Surrogate-model predictions

At the ML-predicted HSE06 level, the P_O-H_i complex in monoclinic HfO2 shows a neutral binding energy of 4.22 eV.

According to ML-predicted HSE06, substitutional B on the Ga sublattice paired with substitutional Sn on the Ga sublattice in β-Ga2O3 has a binding energy of the +1 complex of 0.14 eV.

According to ML-estimated HSE06, Fe on Ti's site next to In on Ti's site in anatase TiO2 (space group I41/amd) (remark: shallow levels aren't counted) has a transition level above valence band (-1/-2) of 1.55 eV.

At the surrogate HSE06 level, the As_O-Ta_Sn complex in rutile SnO2 (remark: shallow levels aren't counted) shows a transition level above valence band (+2/+1) of 1.5 eV.

According to estimated HSE06, the Cd_Ga-Zn_Ga pair in wurtzite GaN (space group P63mc) has a binding energy of the complex formed via Cd_Ga(0) + Zn_Ga(0) → Cd_Ga–Zn_Ga(0) of 0.36 eV.

According to surrogate HSE06, the Li interstitial as a nearest neighbour of the Cu_C substitutional defect in 4H-SiC (space group P63mc) has a binding energy for E_F pinned at the valence band's top of 0.31 eV.

According to ML-r2SCAN, As on Nb moving with a neighbouring V_Nb in Nb (space group Im-3m) (bcc) has an activation energy for migration of 1.09 eV.

At the ML-HSE06 level, N on O's site next to Sn on Si's site in hafnon, HfSiO4 (remark: shallow levels aren't counted) shows a ε(+1/0) above the valence band maximum of 1.68 eV.

At the ML-HSE06 level, the As_Sb-Na_Ga pair in zinc-blende GaSb (remark: shallow levels aren't counted) shows a -1/-2 charge-state transition energy above the VBM of 0.15 eV.

At the ML-HSE06 level, Ga on As's site next to Ge on Ga's site in zinc-blende GaAs (space group F-43m) (remark: shallow levels aren't counted) shows a location of ε(+1/0) above the valence band edge of 0.11 eV.

According to ML-HSE06, the nearest-neighbour configuration of interstitial Cl and C on the In sublattice in CuAu-type InGaAs2 (an ordered alloy) (remark: shallow levels aren't counted) has a +2/+1 transition level relative to the CBM (downward) of 0.47 eV.

At the ML-HSE06 level, a H interstitial beside Te at a Ge site in Ge-I shows a neutral binding energy of 1.82 eV.